Output of a DFT surrogate for known or invented materials (not first-principles results)

Within an ML model of the study of adsorption in HSE06+D4 (starting from r2SCAN's structures), the (100) face of Hg3BeTe4 (space group P-43m, No. 215) is found to have an energy of adsorption of sulfur from D4-corrected HSE06 of 0.56 eV.
Within an ML model of the study of adsorption in HSE06+D4 (starting from r2SCAN's structures), the (110) face of Fe2MnSb (space group Fm-3m, No. 225) is found to have an energy of adsorption of chlorine from D4-corrected HSE06 of -1.87 eV.
Within ML-RPBE, the (0001) face of Cd2Pd2Al (space group R-3m, No. 166) is found to have a ΔE_CH3* (RPBE) of 1.12 eV.
The (10-12) face of Hf2NbGa3 (space group P-3m1, No. 164) was studied in an ML model of the study of adsorption in HSE06 (starting from r2SCAN's structures), where its HSE06 adsorption energy of O equals -2.51 eV.
Within ML-RPBE, the (0001) face of Ba2RhAu (space group P63/mmc, No. 194) is found to have a RPBE-calculated nitrogen adsorption energy ΔE_N* of 0.74 eV.
Within ML-r2SCAN, the (111) face of Mg8Pd2Bi (space group Im-3m, No. 229) is found to have a r²SCAN adsorption energy of CO of -0.82 eV.
The (111) surface of HfMnHg4 (space group F-43m) was studied in an ML model of the study of adsorption in HSE06+D4 (starting from r2SCAN's structures), where its energy of adsorption of hydrogen from D4-corrected HSE06 equals -0.38 eV.
The (001) surface of SrTiC (space group C2/m) was studied in ML-RPBE, where its RPBE-calculated nitrogen adsorption energy ΔE_N* equals -0.74 eV.
The (110) surface of Ag3AsSe4 (space group P-43m) was studied in ML-RPBE, where its RPBE-calculated nitrogen adsorption energy ΔE_N* equals 2.22 eV.
The (010) face of Rh3Zn2N (space group Cmmm, No. 65) was studied in an ML model of the study of adsorption in HSE06+D4 (starting from r2SCAN's structures), where its E_ads of OH (HSE06+D4) equals 0.01 eV.
The (01-11) surface of Sc3Ni4Sn2Ge2Pt (space group P3m1) was studied in ML-RPBE, where its RPBE-calculated hydrogen adsorption energy ΔE_H* equals -0.52 eV.
The (130) face of Ti3GeC (space group Cmcm, No. 63) was studied in an ML model of the study of adsorption in HSE06+D4 (starting from r2SCAN's structures), where its energy of adsorption of chlorine from D4-corrected HSE06 equals -2.85 eV.